Surrogate-model predictions for possibly hypothetical materials (not first-principles results).

[ML-r²SCAN] Os3Nb deposited on amorphous HfSiO4 (remark: a learned potential made the glass; this method failed a lab check): effective gate work function φm,eff = 4.4 eV
[ML-r2SCAN+rVV10] amorphous Ta52P48 oxide (remark: a learned potential made the glass): E = 71 GPa
[ML-r2SCAN with HSE06 band edges] FrSi(P2O7)F (space group P21, #4), F vacancy (V_F) (remark: further charges may be stable): ε(0/-) − Ev = 4.5 eV
[ML-r2SCAN+rVV10] Sm4Sc2InAg2S6 (space group Fm-3m, #225): formation enthalpy = -1.7 eV atom⁻¹
[ML-r²SCAN] amorphous Hf-Nb-Si-O (cation ratio Hf:Nb:Si = 60:22:18) (remark: a learned potential made the glass): static relative permittivity εr = 16
[ML-r2SCAN+rVV10 and HSE06] CaMn2Sb2 (space group P-3m1, #164): static dielectric constant κ = 14
[ML-r²SCAN] Ca3Mg7Nb6Zn3Sn4 (space group P4, #75): predicted band gap Eg = 0.0 eV
[ML-r2SCAN+rVV10] CsGdMgSe3 (space group Cmcm, #63), at 300 K: isotopically pure κph = 1.5 W/m-K
[ML-r²SCAN] Sr4In7GaCuAu (space group Cm, #8): incompressibility = 46 GPa
[ML-r2SCAN+rVV10] CaSn4Te5 (space group Immm, #71) (remark: without LO-TO splitting): highest phonon wavenumber at q = 0 (without LO–TO splitting) = 174 cm⁻¹
[ML-r2SCAN+rVV10 with HSE06 band edges] Pd(111) [Fm-3m]/Ag2SeO4(011) [Fddd] stack, lattice match 2 (remark: this method failed a lab check): n-SBH = 0.6 eV
[ML-r²SCAN] amorphous Cu3Ta (remark: a learned potential made the glass): mass density = 11.5 g/cc
[ML-r2SCAN+rVV10] amorphous Si86Mg14 oxynitride with 50% N (remark: a learned potential made the glass): ΔEf = -1.9 eV atom⁻¹
[ML-r2SCAN+U] Cu4Si3GeO12 (space group P4/mbm, #127), at 300 K: isotopically pure κph = 6 W/m-K
[ML-r²SCAN] Ta3NbV12Ga8C8 (space group P-62m, #189): incompressibility = 186 GPa
[ML-r2SCAN on a learned potential's paths] FeAgAl2 (space group P4/mmm, #123), Al vacancy hopping, path: the easiest: activation barrier for hopping = 0.8 eV